| formula | symmetry | system | functional | remark | result |
|---|---|---|---|---|---|
| monoclinic Ca3AuGa3 | C2/m | - | ML-r²SCAN | - | modulus of rigidity 25.2 GPa |
| amorphous Ta57Al25Hf18 oxide | - | - | ML-r2SCAN with HSE06's shift | a learned potential made the glass; this method failed a lab check | predicted optical gap E_opt from Tauc extrapolation 4.83 eV |
| TiO2(110) [P4_2/mnm]/hexagonal ZnO(0001)A heterointerface, lattice match 3 | - | - | ML-r2SCAN+rVV10 with HSE06 band edges | - | VBO (TiO2 relative to ZnO) -0.29 eV |
| 1L BiOI/NbN(100) | - | - | ML-r2SCAN+rVV10 | - | work of separation without relaxation 0.69 J/m^2 |
| Pm-3m VTc(111) on P4mm BaTiO3(100) | - | - | ML-r2SCAN+rVV10 with HSE06 band edges | this method failed a lab check | barrier height ΦBn 0.25 eV |
| Ca2YGa3Te8 | P21 | - | ML-r2SCAN+rVV10 | without LO-TO splitting | top zone-centre optical mode 242 cm⁻¹ |
| tetragonal Rb5AgBr4 | I4/mmm | - | ML-r2SCAN+rVV10 | - | mh* 0.76 m₀ |
| monoclinic NaAgSc2O4 | P2/m | - | ML-r2SCAN+rVV10 | - | E_form -2.82 eV/atom |
| Mn3Hf electrode on ZrO2 | - | - | ML-r²SCAN | a learned potential made the glass; this method failed a lab check | eWF 3.88 eV |
| monoclinic Rb9V4B3Pb6O25 | P2_1/c | - | ML-HSE06 | - | predicted bandgap energy 4.10 eV |
| orthorhombic BaTe2O6 | Cmcm | Sb_Te | an ML model of the study of a defect (r2SCAN, against HSE06's band edges, with one trapped carrier's self-interaction removed) | further charges may be stable | defect formation enthalpy at mid-gap EF under the growth conditions most favourable to the defect 0.69 eV |
| rhombohedral Na2Zn(CO3)2(01-18) surface | R-3 | - | ML-r²SCAN | - | VBM depth below vacuum 5.68 eV |